Note: every value here is a machine-learned estimate of the named method's result; none was calculated or measured. Some random noise has been added.

Property: segregation energy; system: Se at a site normally held by Si at the interface of Si(111) with an overlayer of TaRu (remark: an idealized interface); ML-estimated DFT-r2SCAN value: -1.65 eV.
For the Co_i defect at the interface between V<sub>5</sub>Si<sub>3</sub> and Ge(100) (remark: an idealized interface), we find the ML-estimated DFT-r2SCAN interfacial dopant segregation energy to be -2.9 eV.
ML-estimated DFT-r2SCAN | an interstitial Pt atom where V<sub>3</sub>Sn (relaxed from COD 1540204) meets Si(110) (remark: an idealized interface) | interface segregation energy (referenced to the dopant inside the semiconductor, negative if the best interface site attracts it) | -2.0 eV
Modelling Ge substituting for Si at the interface that Si(111) forms with Au<sub>3</sub>Zn (remark: an idealized interface) with ML-estimated DFT-r2SCAN, one finds that the segregation energy (negative when the best interface site is more stable than a site inside the semiconductor) is 0.3 eV.
The ML-estimated DFT-r2SCAN data give the best-site segregation energy for substitutional Sn at the interface of SiGe(110) with an overlayer of TiSi<sub>2</sub> (remark: an idealized interface) as 0.06 eV.
According to ML-estimated DFT-r2SCAN, the segregation energy (final minus initial energy as the dopant leaves the semiconductor interior for the best interface site) for interstitial Zr at the interface that Si(111) forms with Sr (fcc) (remark: an idealized interface) equals about -2.2 eV.
The entry for an interface between PtSi and Ge(111) containing substitutional Al on the Ge site (remark: an idealized interface) records the ML-estimated DFT-r2SCAN segregation energy per atom (most stable interface position minus a position inside the semiconductor) as -1.2 eV.
With exchange and correlation described by ML-estimated DFT-r2SCAN, the interfacial segregation energy (energy at the preferred interface site, taking the semiconductor interior as zero) for one N atom in an interstitial position at the plane of contact between PtGa<sub>2</sub> and Si(111) (remark: an idealized interface) is about -1.04 eV.
ML-estimated DFT-r2SCAN puts the segregation energy per atom (most stable interface position minus a position inside the semiconductor) for substitutional P on the Si site at the boundary between SiGe<sub>3</sub>(001) and a film of SiO<sub>2</sub> (remark: an idealized interface; a learned potential made the glass) at about -0.89 eV.
[ML-estimated DFT-r2SCAN] The segregation energy (negative when the best interface site is more stable than a site inside the semiconductor) for P on a host lattice site at the interface of Si(111) with an overlayer of YS (relaxed from COD 1539528) (remark: an idealized interface) is about -0.6 eV.
The ML-estimated DFT-r2SCAN best-site segregation energy for S at an interstitial site where CaSi meets Si(110) (remark: an idealized interface) is -2.8 eV.
Note that the ML-estimated DFT-r2SCAN segregation energy (minimum dopant energy over interface sites minus its energy within the semiconductor) for Al on the Ge sublattice at the interface of Ge(100) with an overlayer of Pb (remark: an idealized interface) is about 0.3 eV.
The value we adopt for the ML-estimated DFT-r2SCAN segregation energy of the Ag<sub>3</sub>Sn/Si(100) heterointerface hosting a single Cr interstitial (remark: an idealized interface) is -0.6 eV.
